film of PdBi2 on diamond(110)
functional: ML-r2SCAN with HSE06 band edges
remark: this method failed a lab check
Ec − EF at the interface: 4.02 eV

HfMo2 on Ge(110)
functional: ML-r2SCAN with HSE06 band edges
remark: this method failed a lab check
Ec − EF at the interface: 0.49 eV

film of TaNi2Ga on ZnO(10-10)
functional: ML-r2SCAN with HSE06 band edges
remark: this method failed a lab check
Ec − EF at the interface: -0.16 eV

film of ScAg on ZnS(001)
functional: ML-r2SCAN with HSE06 band edges
remark: this method failed a lab check
Ec − EF at the interface: 0.87 eV